crystal, symmetry, system, functional, remark, result
"junction between Ge and Al0.375Ga0.625As0.6875Sb0.3125, (001) orientation, at the in-plane lattice constant of Si0.03125Ge0.96875", -, -, ML-HSE06 with spin–orbit coupling, this method failed a lab check, valence band offset E_v(Ge) − E_v(Al0.375Ga0.625As0.6875Sb0.3125) 0.31 eV
Sr2Zr4Zn9Ag2Pt, R-3m, -, ML-DFT (r2SCAN), -, ω_p 2.67 eV
Rh (001) coating on rock salt-type TaN (001), -, -, ML-r2SCAN+rVV10, this method failed a lab check, ideal work of separation 4.44 J/m^2
glassy Zr0.82Nb0.18O1.52N0.38, -, -, ML-r2SCAN+rVV10, a learned potential made the glass, density ρ 5.50 g cm⁻³
V2ZnBaO7, P21/c, 300 K, ML-DFT (r2SCAN), -, isotopically pure lattice thermal conductivity 1.20 W/m·K
Ta8Zr5Ba2O14, P-3m1, -, ML-DFT (r2SCAN), -, ω_p 2.55 eV
NiNb2S6, P4mm, -, ML-r2SCAN+rVV10, -, ΔH_f -0.89 eV/atom
P-3m1 PtSe2(0001) on I4mm BaSrTi2O6(110) [perovskite (100)], -, -, ML-r2SCAN+rVV10 with HSE06 band edges, this method failed a lab check, n-type Schottky barrier 1.32 eV
Ir (001) coating on Si-terminated RuSi (111), -, -, ML-r2SCAN+rVV10, this method failed a lab check, ideal work of separation 4.55 J/m^2
La3InTe2, P-3m1, (01-14) surface, an ML model of the study of adsorption in HSE06+D4 (starting from r2SCAN's structures), -, E_ads of CO (HSE06+D4) -1.39 eV
Ga2GeO5, Cmcm, "vacancy on the oxygen sublattice (VO), in the growth regime where the defect forms most readily", ML-r2SCAN with HSE06 band edges, further charges may be stable, defect formation energy with E_F halfway between the VBM and CBM -0.36 eV
VTe2 contact to monolayer MoSSe (S side down), -, -, ML-r2SCAN+rVV10, -, unrelaxed W_sep 0.30 J/m^2
Pt, P63/mmc, dilute Mn solute, ML-DFT (r2SCAN), -, solution energy relative to the elemental solute -2.09 eV
PdNiP, P4/nmm, "neutral vacancy on the palladium sublattice (VPd), Pd-rich limit", ML-DFT (r2SCAN), -, ΔE_f 0.50 eV
V2O5, Pnma, barium substituting for vanadium (Ba_V), ML-r2SCAN+rVV10 with HSE06 band edges, further charges may be stable, (+1/0) donor level above the valence band 1.55 eV
Pt12MoCuVAl, Pmm2, -, ML-DFT (r2SCAN), -, estimated E_g 0.00 eV